crystal	symmetry	theory	B_0 [GPa]
Eu2Re6S11	R-3c	ML-r²SCAN	63